Machine-learning estimates, not calculations

| Crystal | Method | Remark | Work of separation [J/m²] |
|---|---|---|---|
| TlBr (110) (Pm$\bar{3}$m) on an AlInAs$_{2}$ (001) (P$\bar{4}$m2) [zincblende (100)] substrate | estimated r2SCAN+rVV10 | - | 0.58 |
| Li (100) (Im$\bar{3}$m) on a CoSn$_{2}$ (110) (I4/mcm) substrate | estimated r2SCAN+rVV10 | - | 1.91 |
| Sr$_{2}$Ge (010) (Pnma) on a BaAgSb (0001) (P6$_{3}$/mmc) substrate | estimated r2SCAN+rVV10 | - | 0.77 |
| P-3m1 Sb2Te(0001) on P4/nmm WO3(001) | estimated r2SCAN+rVV10 | this method failed a lab check: work of separation | 0.35 |
| CoPt (001) (P4/mmm) on a Tm$_{2}$O$_{2}$S (0001) (P$\bar{3}$m1) substrate | estimated r2SCAN+rVV10 | this method failed a lab check: work of separation | 2.04 |
| LiPb (11$\bar{2}$0) (R$\bar{3}$m) on a Ru$_{5}$Si$_{3}$ (010) (Pbam) substrate | estimated r2SCAN+rVV10 | - | 2.11 |
| LiPd (10$\bar{1}$1) (P$\bar{6}$m2) on a MgB$_{9}$N (0001) (R$\bar{3}$m) substrate | estimated r2SCAN+rVV10 | this method failed a lab check: work of separation | 2.91 |
| Ba$_{2}$ZnN$_{2}$ (001) (I4/mmm) on a ZnGa$_{2}$O$_{4}$ (100) (Fd$\bar{3}$m) substrate | estimated r2SCAN+rVV10 | - | 1.95 |
| V (110) (Im$\bar{3}$m) on a TiB (101) (Pnma) substrate | estimated r2SCAN+rVV10 | - | 5.17 |
| InTe (110) (Fm$\bar{3}$m) on a Ga$_{2}$S$_{3}$ (010) (Cc) substrate | estimated r2SCAN+rVV10 | this method failed a lab check: work of separation | 0.48 |
| NbB$_{2}$ (11$\bar{2}$0) (P6/mmm) on a SmRh (100) (Pm$\bar{3}$m) substrate | estimated r2SCAN+rVV10 | - | 4.34 |
| TmTl (111) (Pm$\bar{3}$m) on a RbAlF$_{4}$ (100) (P4/mbm) substrate | estimated r2SCAN+rVV10 | this method failed a lab check: work of separation | 0.94 |
| PrHg (111) (Pm$\bar{3}$m) on an Al (111) (Fm$\bar{3}$m) substrate | estimated r2SCAN+rVV10 | - | 1.91 |
| FeCo (110) (Pm$\bar{3}$m) on a CoAl (110) (Pm$\bar{3}$m) substrate | estimated r2SCAN+rVV10 | - | 5.09 |
| CaH$_{2}$ (100) (Pnma) on a CoF$_{2}$ (100) (P4$_{2}$/mnm) substrate | estimated r2SCAN+rVV10 | - | 1.63 |
| Cu(111) on Al2SiO5(101) (andalusite structure) | estimated r2SCAN+rVV10 | this method failed a lab check: a work of adhesion's change between two substrates | 0.88 |